| formula | symmetry | theory | result |
|---|---|---|---|
| monoclinic Gd<sub>4</sub>O<sub>4</sub>(BO<sub>3</sub>)Cl | P2<sub>1</sub>/c | ML-DFT (r2SCAN) | high-frequency dielectric constant 3.87 |
| monoclinic CsSbO<sub>2</sub> | P2<sub>1</sub>/c | ML-DFT (r2SCAN) | ion-clamped dielectric constant (r²SCAN) 3.50 |
| monoclinic Ca<sub>2</sub>Si(V<sub>2</sub>O<sub>7</sub>)<sub>2</sub> | C2/c | ML-r²SCAN+U and HSE06 | high-frequency dielectric constant 3.44 |
| AgIO2F2 | Cmcm | ML-hybrid DFT (HSE06) | high-frequency dielectric constant 3.19 |
| monoclinic Sr<sub>2</sub>AlSbO<sub>5</sub> | Cc | ML-DFT (r2SCAN) | high-frequency dielectric constant 3.55 |
| SnHf2O6 | R3m | ML-hybrid DFT (HSE06) | high-frequency dielectric constant 4.00 |
| monoclinic FeCoAlF<sub>6</sub> | C2 | ML-r²SCAN+U and HSE06 | high-frequency dielectric constant 2.21 |
| orthorhombic Hg<sub>3</sub>Ta<sub>2</sub>O<sub>5</sub>N<sub>2</sub> | Ama2 | ML-r²SCANh | high-frequency dielectric constant 6.24 |
| Na3SiTe3 | P21/c | ML-DFT (r2SCAN) | ion-clamped dielectric constant (r²SCAN) 5.31 |
| Na2ZnGeSe4 | I-42m | ML-DFT (r2SCAN) | ion-clamped dielectric constant (r²SCAN) 5.89 |
| orthorhombic Ag<sub>2</sub>SnGeS<sub>4</sub> | Pmn2<sub>1</sub> | ML-DFT (r2SCAN) | ion-clamped dielectric constant (r²SCAN) 7.76 |
| orthorhombic Sr<sub>2</sub>SiS<sub>4</sub> | Ama2 | ML-hybrid DFT (HSE06) | high-frequency dielectric constant 4.27 |